Estimates, from a fitted model

# ML-estimated Debye temperature [kelvin]; ML-estimated thermal conductivity [W m⁻¹ K⁻¹]
InHgGaSe4: 188 1.04
barium magnesium arsenide BaMg₂As₂: 318 4.95
barium palladium phosphide BaPd₂P₂: 263 20.7
LuSb2Pd2: 190 16.7
Hf0.75W0.25C1.007: 556 20.1
YbAgPt4: 242 21.0
europium zirconium niobium hydride Eu₂ZrNbH₇: 340 5.9
cobalt iron sulfide Co₈.₁₇Fe₀.₈₃S₈ (Fm3̄m): 435 7.4
Ga3S4 (I-43d): 298 2.60
intermetallic AlFeCu₂: 371 41.0
GaMg2NaTe4: 173 1.07
TbAgSn: 268 3.11
GeB₂W₅: 404 19.7
CaSi3Pd (I4mm): 383 27.7
DyCe₂Sn₅AgNi₄: 264 9.2
gallium platinum chloride GaPtCl: 236 2.66